Estimated by a model fitted to DFT

When MgTi2O5(110) with a CaSb2O6(10-12) overlayer is calculated with ML-r2SCAN+rVV10, the ideal work of separation is 1.41 J m⁻².